- Rb2PdF6 (space group Fm-3m), O on F's site: ML-HSE (remark: further charges may be stable) E(0/-1) - E_VBM 4.14 eV
- tetragonal Be4ZrN4 (space group I422, No. 97), vacancy on the Zr sublattice: ML-r2SCAN with HSE06 band edges (remark: further charges may be stable) E(0/-1) - E_VBM 1.21 eV
- trigonal Mg4O3(OH)2 (space group P-3m1, No. 164), vacancy on the Mg sublattice: ML-DD-RSH-CAM (remark: further charges may be stable) E(0/-1) - E_VBM 2.55 eV
- monoclinic RhSbP (space group P2_1/c, No. 14), vacancy on the Sb sublattice: ML-HSE (remark: further charges may be stable) E(0/-1) - E_VBM 0.34 eV